Machine-learning estimates, not calculations

| compound | case | method | E_bind for (P(Hf)–H(i))²⁻ formed from P(Hf)⁻ + H(i)⁻ (positive if bound) [eV] |
|---|---|---|---|
| ferroelectric orthorhombic hafnium(IV) oxide | P–H complex (P(Hf)–H(i)) | ML-predicted HSE06 | 1.12 |